In place of calculations or measurements, all entries below give a machine-learned model's estimate of what the named method would yield. Some random noise has been added.

Evaluating the pair binding energy for neutral pair from neutral constituents (positive = bound) for Ag on Ga's site next to Cr on Ga's site in zinc-blende GaAs (F-43m) with ML-HSE06 gives 1.12 eV.
What does ML-HSE06 give for the binding energy (positive if bound) for neutral pair from neutral constituents of Nb<sub>Ca</sub>-As<sub>F</sub> in fluorite CaF<sub>2</sub>? about 5.9 eV.
With exchange and correlation described by ML-HSE06, the binding energy (> 0 is attractive) for neutral pair from neutral constituents for the F_As–C_i complex in cubic gallium monoarsenide is 2.79 eV.
ML-HSE06 puts the binding energy (positive if they attract) (between neutral defects) for a complex of a platinum substitutional on silicon and a scandium interstitial defect in zircon-type ZrSiO4 at 7.6 eV.
The ML-HSE06 functional places the binding energy of the complex (> 0 is attractive) for neutral defects for the O interstitial neighboring Bi on the P site in ZB InP at about 0.4 eV.
Turning to a vacancy–Te defect pair (V$_{\mathrm{Ti}}$–Te$_{\mathrm{O}}$) in antiferrodistortive strontium titanium oxide, the ML-HSE06 binding energy (positive if they attract) (between neutral defects) amounts to 6.91 eV.
Here the binding energy (positive if they attract) (between neutral defects) for a complex of As replacing Te and the Ru interstitial (As(Te)–Ru(i)) in zinc telluride is given by ML-HSE06 as 2.4 eV.
Estimated binding energy (positive if they attract) (between neutral defects) for the selenium–nitrogen complex (Se$_{\mathrm{N}}$–N$_{\mathrm{i}}$) in β-Si$_{3}$N$_{4}$ (ML-HSE06): 3.1 eV.
For reference, the ML-HSE06 binding energy (positive if they attract) (between neutral defects) for C on S's site next to interstitial S in 2H-MoS2 (P63/mmc) is 2.80 eV.
The ML-HSE06 number for the binding energy (positive if they attract) (between neutral defects) of H on Sb's site next to Sr on Ga's site in zinc-blende GaSb (F-43m) is 2.5 eV.
Checked the ML-HSE06 binding energy (positive if they attract) (between neutral defects) for an arsenic-on-nitrogen substitution paired with a sulfur interstitial (As_N–S_i) in c-boron nitride and got 1.7 eV.
Modelling hydrogen substituting for sulfur next to phosphorus substituting for zinc in cubic zinc sulphide with ML-HSE06, one finds that the complex binding energy (neutral pair from neutral constituents, isolated defects minus complex) is 3.3 eV.
Within the ML-HSE06 approximation, the binding energy of the complex for neutral defects (energy released on pairing) for the Ru_i–Mo_Ti pair in rutile TiO2 takes the value about 1.9 eV.
With the ML-HSE06 functional, the binding energy (neutral pair from neutral constituents, positive = bound) for a complex of a Ga substitutional on Sn and Cl in an interstitial position in cassiterite (tin dioxide) works out to 2.0 eV.
For the complex formed by Be substituting for Ge and Se substituting for O (Be_Ge–Se_O) in rutile GeO2 (P42/mnm), the binding energy (neutral defects, energy cost of separating the pair) expected from ML-HSE06 is 3.44 eV.
